Estimates, from a fitted model

# ML-estimated band gap [electronvolts]
Zn0.07Mg0.93WO4: 4.1
Se0.98S0.02: 1.9
KMn0.6La0.4Bi: 0.24
Sn2SbS1.19Se0.81I3: 1.6
Na2GeZnSSe3: 2.5
Li4MgN2: 2.6
MgTi4VO10: 1.3
Na2Si2Hg3Se8: 2.3
LiAg3ZrS4: 2.3
GaN0.9997C0.0003: 3.4
SrCuSO: 1.4
La2ZnB2O7: 5.4
Pt0.9118Te0.0582S2: 0.9
Co0.1Mn0.9SnP2 [I-42d, no. 122]: 0.54
NaIn2AgSe4 [P2_1/c, no. 14]: 1.5
DyIn2.4Ga0.6S6: 1.9